Values estimated by a neural network for known or invented materials (not first-principles results)

[ML-r2SCAN+rVV10] amorphous Ge29Ga21Se5Hf45 (remark: a learned potential made the glass): formation energy per atom = -0.47 eV per atom
[ML-r2SCAN+U] Ag2Ni3F8 (C2/m), at 300 K: isotopically pure κph = 2.21 W/(m·K)
[an ML model of a learned potential] Te0.86Ge0.14 glass: volumetric mass density = 5.52 g/cm3
[ML-r2SCAN with HSE06 band edges] GaB2O4F (P32), fluorine vacancy (V_F), optimal growth conditions for forming the defect (remark: further charges may be stable): midgap formation energy = 0.68 eV
[ML-HSE06 + SOC] In0.6875Al0.3125P/In0.8125Ga0.1875As on GaAs(001) (remark: this method failed a lab check): electron barrier from In0.6875Al0.3125P into In0.8125Ga0.1875As = -0.84 eV
[ML-r2SCAN] MgPb3 (Pm-3m), neutral Mg vacancy, Mg-rich: formation energy = 0.26 eV
[ML-r2SCAN] PtAgBi2 (Fm-3m): G = 15.6 GPa
[ML-PBEsol] VAl3 (110) surface (I4/mmm): vacuum work function = 4.13 eV